Estimates from a network trained on simulations (not simulated directly)

ML-r2SCAN+U+rVV10 run on Zr7RuMo8O32 (space group I-42m) finished: shear modulus = 116 GPa
ML-r²SCAN run on CoNiPt (space group Imm2, No. 44) finished: shear modulus = 93 GPa
ML-r²SCAN run on Ba₅TlO₆ (space group C2/m, No. 12) finished: shear modulus = 32.1 GPa
ML-r²SCAN run on CoIr₅Ga₆ (space group Cmmm, No. 65) finished: shear modulus = 76 GPa